Machine-learning estimates, not calculations

## trigonal ZrTe2(0001) deposited on hexagonal BaAg5(10-10)
ML-predicted r2SCAN+rVV10 results
separation work: 1.08 J/m²

## cubic TaC(100) deposited on orthorhombic TiB(001)
ML-predicted r2SCAN+rVV10 results
separation work: 4.55 J/m²

## cubic Pd3Sn(111) deposited on orthorhombic BeSiN2(100)
ML-predicted r2SCAN+rVV10 results
remark: this method failed a lab check: work of separation
separation work: 2.35 J/m²

## hexagonal YSF(10-10) deposited on cubic RbH(100)
ML-predicted r2SCAN+rVV10 results
separation work: 0.44 J/m²

## orthorhombic YScO3(100) deposited on orthorhombic Bi2SiO5(110)
ML-predicted r2SCAN+rVV10 results
separation work: 1.29 J/m²

## hexagonal Dy(0001) deposited on orthorhombic Y4C5(010)
ML-predicted r2SCAN+rVV10 results
separation work: 2.96 J/m²

## Pb(001)/Ti5Si3(10−10) stack
ML-predicted r2SCAN+rVV10 results
remark: this method has passed no lab check, and failed one on pairs that react
ideal work of separation (W_sep): 1.5 J/m²

## monoclinic Nb2Se(001) deposited on cubic SrF2(111)
ML-predicted r2SCAN+rVV10 results
remark: this method failed a lab check: work of separation
separation work: 0.56 J/m²

## cubic Ir(111) deposited on hexagonal NbSi2(10-11)
ML-predicted r2SCAN+rVV10 results
separation work: 4.8 J/m²

## I4/mmm Sr2TiO4(001) on Cmcm La3TaO7(001)
ML-predicted r2SCAN+rVV10 results
separation work: 1.68 J/m²

## cubic Pb(100) deposited on cubic Na2O(111)
ML-predicted r2SCAN+rVV10 results
remark: this method failed a lab check: work of separation
separation work: 0.43 J/m²

## P63/mmc Ti3AlC2(0001) on Im-3m W(100)
ML-predicted r2SCAN+rVV10 results
separation work: 4.52 J/m²

## cubic TbHg(111) deposited on cubic CdTe(111)A
ML-predicted r2SCAN+rVV10 results
remark: this method failed a lab check: work of separation
separation work: 1.7 J/m²

## Fm-3m YB12(100) on Pm-3m TiIr3(100)
ML-predicted r2SCAN+rVV10 results
separation work: 5.94 J/m²

## tetragonal PbTiO3(100) deposited on cubic Cu3TaSe4(100)
ML-predicted r2SCAN+rVV10 results
separation work: 0.96 J/m²

## Ir(001) on ZnGa2O4(001) (spinel structure)
ML-predicted r2SCAN+rVV10 results
remark: this method failed a lab check: a work of adhesion's change between two substrates
ideal work of separation (W_sep): 1.57 J/m²